crystal & functional & remark & electron injection barrier [eV] \\
\hline
monolayer SnS on TiTe2 & ML-r2SCAN+rVV10 with HSE06 band edges & this method failed a lab check & 1.7 \\